Q: What does ML-DFT-r2SCAN give for tetragonal Zn₁₆Si₃Sn₃Pd₂ in No. 123?
A: The imaginary part of the interband dielectric function at 5 eV is 4.62.

Task: estimate the ML-r²SCAN+rVV10 result for monoclinic La₄MgFe₂ in No. 10.
Answer: cell volume per atom 28.6 Å3/atom

Q: What does ML-r²SCAN+rVV10 and r²SCAN give for orthorhombic Sr₃Hg₃As₂Cl₆ in No. 61?
A: The highest polar longitudinal optical phonon frequency is 281 cm⁻¹.

Q: What does ML-DFT-r2SCAN give for orthorhombic Ti₅Mo₂Fe in No. 55?
A: The cohesive energy (E_coh) is 4.98 eV per atom.

Task: estimate the ML-DFT-r2SCAN result for orthorhombic Ca₄NiSe₃ in No. 25.
Answer: 12 component of the elastic stiffness tensor in Voigt notation 28 GPa

Task: estimate the ML-DFT-HSE06 result for monoclinic KHSe₂O₆F₂ in No. 15.
Answer: sub-bandgap reflectance 0.0445

Task: estimate the ML-DFT-r2SCAN result for Sc4AuMo2In in I4/mmm.
Answer: largest on-site spin moment (sphere-integrated) 0.41 μB

Q: What does ML-DFT-r2SCAN give for YRh8In4 in I4/mmm?
A: The solar-weighted absorptance of an optically thick sample is 35.6 %.

Task: estimate the ML-r²SCAN+SOC result for orthorhombic LiNaThS₃ in No. 63.
Answer: r2SCAN+SOC band gap 2.98 eV

Task: estimate the ML-DFT-r2SCAN result for tetragonal CuNi₂NbS₄ in No. 111.
Answer: calculated density 4.23 g/cm3

Q: What does ML-DFT-r2SCAN give for orthorhombic Y₆MnRu₅ in No. 71?
A: The electrical resistivity times electron mean free path (ρ·λ) for transport along the best axis is 14.1 ×10⁻¹⁶ Ω m².

Q: What does ML-DFT-r2SCAN give for monoclinic Sr₂Ag₃VO₆ in No. 12?
A: The dE_g/dP is -3 meV/GPa.

Q: What does ML-DFT-r2SCAN give for a hexagonal Nb₃Te₄(112̄0) slab in No. 176?
A: The mean in-plane tensile surface stress is 0.92 N/m.

Task: estimate the ML-DFT-r2SCAN result for hexagonal Zr₃RhAl₃Si₂ in No. 189.
Answer: small-sphere absorption in water over the 700–1350 nm range 4.47 μm²/μm³

Task: estimate the ML-r²SCAN+rVV10 result for monoclinic PtInF₆ in No. 12.
Answer: universal elastic anisotropy index 7.2

Task: estimate the ML-r²SCAN+rVV10 result for tetragonal HgBeTe₂ in No. 122.
Answer: dE_g/dP 42 meV/GPa

Q: What does ML-DFT-r2SCAN give for orthorhombic ordered RaTe₀.₅S₀.₅ in No. 59?
A: The r2SCAN Eg w/o SOC is 2.20 eV.

Task: estimate the ML-r²SCAN+rVV10 result for monoclinic La₆P₃TeSe₂ in No. 12.
Answer: reflectance at a wavelength of 633 nm 15.2 %

Task: estimate the ML-DFT-r2SCAN result for the (101) surface of AgPS in Pnma.
Answer: estimated energy gap at the surface 0.12 eV

Task: estimate the ML-r²SCAN+SOC result for monoclinic CuBiMo₂O₈ in No. 15.
Answer: r2SCAN+SOC band gap 0.61 eV

Q: What does ML-r²SCAN+rVV10 give for La7SbAs5 in F222?
A: The solar-weighted absorptance of an optically thick sample is 64.4 %.

Q: What does ML-DFT-r2SCAN give for orthorhombic VPd₃Zn₂ in No. 67?
A: The spin polarisation P(EF) is 11 %.

Q: What does ML-r²SCAN+U give for orthorhombic TlV₈Co₈Bi₇O₄₀ in No. 19?
A: The magnon bandwidth is 8.3 meV.

Task: estimate the ML-DFT-r2SCAN result for cubic MnFe₄P₁₂ in No. 204.
Answer: unscreened intraband plasma energy 1.49 eV

Q: What does ML-DFT-r2SCAN give for monoclinic TiPd₆Ag in No. 8?
A: The ε2 at 633 nm is 33.1.

Task: estimate the ML-r²SCAN+U result for rhombohedral Ca₂SnVO₆ in No. 148.
Answer: E(next same-spin CB) − E(lowest CB) 0.04 eV

Task: estimate the ML-r²SCAN+U result for FeNi2VO6 in R-3c (at 300 K).
Answer: coherences' conductivity κC as a percentage of total lattice thermal conductivity 7.8

Q: What does ML-HSE06+SOC give for a Hg₀.₀₆₂₅Mg₀.₉₃₇₅S₀.₆₈₇₅Se₀.₃₁₂₅/Zn₀.₂₅Cd₀.₂₅Mg₀.₅S heterostructure grown on Ge(110)?
A: The estimated band gap of Hg₀.₀₆₂₅Mg₀.₉₃₇₅S₀.₆₈₇₅Se₀.₃₁₂₅ is 3.41 eV.

Q: What does ML-DFT-r2SCAN give for LuNi2Si in Pnma?
A: The 44 component of the elastic stiffness tensor in Voigt notation is 77.7 GPa.

Q: What does ML-r²SCAN shifted to the HSE06 gap give for Na3Ag5F8 in R-3m?
A: The Abbe value is 27.3.

Task: estimate the ML-DFT-r2SCAN result for tetragonal ScIn₃Ag₈Se₄ in No. 129.
Answer: 44 component of the elastic stiffness tensor in Voigt notation 15.2 GPa

Q: What does ML-DFT-r2SCAN give for an orthorhombic Ti₅Si₄(100) slab in No. 62?
A: The mean in-plane tensile surface stress is 1.30 N/m.